Estimated by a model fitted to DFT

formula  space group  system  method  complex binding energy for neutral pair from neutral constituents (> 0 is attractive) [eV]
o-hafnium oxide  No. 29  Al replacing Hf complexed with a vacancy on the Hf sublattice  ML-predicted HSE06  1.16